Estimates for ideal, clean interfaces

Within ML-predicted r2SCAN+rVV10, CaSe(100)/PtAs2(110) is found to have a work of separation of 0.55 J/m².
cubic La2O3(110)/ZnAl2O4(110) was studied in ML-predicted r2SCAN+rVV10, where its work of separation equals 1.72 J/m².
TiTe2(0001)/Er(0001) was studied in ML-predicted r2SCAN+rVV10, where its work of separation equals 2.05 J/m².
Within ML-predicted r2SCAN+rVV10, Zr2Ni(211)/Na4OI2(001) (remark: this method failed a lab check: work of separation) is found to have a work of separation of 0.57 J/m².
Hf2Si(101)/Ti2GaC(0001) was studied in ML-predicted r2SCAN+rVV10, where its work of separation equals 3.83 J/m².
Within ML-predicted r2SCAN+rVV10, Al(111)/Zr5Ge3(0001) is found to have a work of separation of 3.01 J/m².
Within ML-predicted r2SCAN+rVV10, CoSn2(101)/HfSe2(0001) (remark: this method failed a lab check: work of separation) is found to have a work of separation of 0.36 J/m².
Within ML-predicted r2SCAN+rVV10, P-6m2 ZrTe(11-20) on I4/mcm CoSn2(100) is found to have a work of separation of 1.44 J/m².
TbZn(111)/TaSi2(0001) was studied in ML-predicted r2SCAN+rVV10, where its work of separation equals 3.28 J/m².
Within ML-predicted r2SCAN+rVV10, Ni3Sn4(001)/NbO(100) is found to have a work of separation of 2.83 J/m².
CoPt(100)/KSmS2(10-14) was studied in ML-predicted r2SCAN+rVV10 (remark: this method failed a lab check: work of separation), where its work of separation equals 1.67 J/m².
Within ML-predicted r2SCAN+rVV10, Pm-3m SrTl(111) on I41/amd BaCu2O2(100) (remark: this method failed a lab check: work of separation) is found to have a work of separation of 1.2 J/m².